compound	symmetry	system	functional	defect formation energy [eV]
Er2TiS5	Pnma	neutral S vacancy, S-rich	ML-r2SCAN+rVV10	2.98